{"compound": "La2FeBiO8", "space_group": "P-1", "method": "ML-r2SCAN", "electronic permittivity": 5.58}
{"compound": "a-Sb-Se-As (33 at.% Se and 28 at.% As, balance Sb)", "method": "ML-r2SCAN+D3", "remark": "a learned potential made the glass", "formation energy [eV/atom]": -0.04}